Surrogate-model predictions

Si substituting for Hf adjacent to an interstitial C atom in m-HfO2 was studied in surrogate HSE06, where its binding energy for Si_Hf(0) + C_i(0) → Si_Hf–C_i(0) equals 2.19 eV.
Hf(i), q = +4 in Cu2O in Pn-3m (cuprite) was studied in surrogate r2SCAN, where its migration enthalpy equals 1.14 eV.
Substitutional Ge on the Hf site directly beside substitutional Mn on the Zr site in HfZrO4 in Pc (an ordered alloy) was studied in surrogate HSE06 (remark: shallow levels aren't counted), where its E(-4/-5) − E_VBM equals 4.88 eV.
A nearest-neighbor pair of a hydrogen interstitial and tellurium in place of one oxygen atom in alpha-Al2O3 was studied in ML-predicted HSE06 (remark: shallow levels aren't counted), where its transition level above valence band (+2/+1) equals 1.52 eV.
Within estimated HSE06, Nb on the Al site next to Sn on the Al site in wurtzite AlN (remark: shallow levels aren't counted) is found to have a ε(0/-1) referenced to the valence band edge of 4.32 eV.
Re(B) diffusing via V(B), q = -3 in cubic BN was studied in surrogate r2SCAN, where its migration barrier equals 3.72 eV.
Ge on C's site next to Pt on Si's site in 4H-SiC was studied in estimated HSE06, where its binding energy associated with Ge_C(0) + Pt_Si(+1) → Ge_C–Pt_Si(+1) equals 0.94 eV.
Cl_int in charge state +3 in monoclinic ZrO2 was studied in estimated r2SCAN, where its migration energy equals 2.06 eV.
Within ML-HSE06, Hf on Zn's site next to a vacancy of Zn in zinc-blende ZnS (remark: shallow levels aren't counted) is found to have a (+1/0) level measured from the valence band maximum of 0.24 eV.
Within ML-predicted HSE06, Zn substituting for Si and an interstitial Fe atom side by side in diamond cubic Si (remark: shallow levels aren't counted) is found to have a ε(+1/0) above the valence band maximum of 0.15 eV.
Fe on Be's site next to Zr on Be's site in wurtzite BeO in P63mc was studied in ML-HSE06 (remark: shallow levels aren't counted), where its ε(+1/0) above the valence band maximum equals 6.03 eV.
Within ML-estimated HSE06, a complex of the N vacancy and a Li atom at an interstitial site in wurtzite GaN in P63mc is found to have a binding energy, neutral complex from neutral partners of 1.3 eV.
Interstitial Be next to interstitial F in cubic Y2O3 in Ia-3 was studied in estimated HSE06, where its binding energy (positive if they attract) (between neutral defects) equals 3.19 eV.
Sn_Zn + V_Zn complex in charge state -2 in zinc-blende ZnTe was studied in ML-predicted r2SCAN, where its hopping barrier for long-range diffusion equals 1.54 eV.
Interstitial N next to interstitial vanadium (V, which isn't a vacancy) in α-quartz SiO2 in P3221 was studied in ML-predicted HSE06 (remark: shallow levels aren't counted), where its (+/2+) CTL above the VBM equals 1.21 eV.
A complex of substitutional N on the O site and the Li_Al substitutional defect at nearest-neighbour separation in rhombohedral LaAlO3 was studied in surrogate HSE06 (remark: shallow levels aren't counted), where its +3/+2 level relative to the VBM equals 1.08 eV.
The K_In-Ta_In pair in bixbyite In2O3 in Ia-3 was studied in surrogate HSE06 (remark: shallow levels aren't counted), where its thermodynamic charge transition level (+2/+1) from the valence band equals 0.29 eV.
Within ML-estimated HSE06, a complex of P in place of one Ga atom and a N interstitial in β-Ga2O3 is found to have a complex binding energy for total charge +3 of -0.47 eV.
Within ML-predicted HSE06, N on O's site next to O on Si's site in sinoite (Si2N2O) (remark: shallow levels aren't counted) is found to have a transition level above valence band (0/-1) of 3.08 eV.
The P-on-B substitution with an interstitial C atom as its nearest neighbour in cubic BAs in F-43m was studied in surrogate HSE06, where its binding energy (attraction positive) for P_B(0) + C_i(0) → P_B–C_i(0) equals 1.05 eV.
Within ML-predicted HSE06, Ta at a site normally held by In directly beside the O vacancy in InGaZnO4 in P2/m (an ordered alloy) (remark: shallow levels aren't counted) is found to have a CBM-referenced depth of ε(+4/+2) of 0.83 eV.
The Ga monovacancy adjacent to Y at a site normally held by Ga in zinc-blende GaAs was studied in surrogate HSE06, where its association energy for Y_Ga(0) + v_Ga(0) → Y_Ga–v_Ga(0) equals 0.38 eV.
Within surrogate HSE06, the Sr-on-Hf substitution with Se on the O sublattice as its nearest neighbour in HfSiO4 in I41/amd is found to have a binding energy, neutral complex from neutral partners of 3.01 eV.
Within surrogate HSE06, one O atom in place of a host F atom immediately neighbouring the W_Ca substitutional defect in fluorite CaF2 (remark: shallow levels aren't counted) is found to have a +1/0 thermodynamic level below the CBM of 3.17 eV.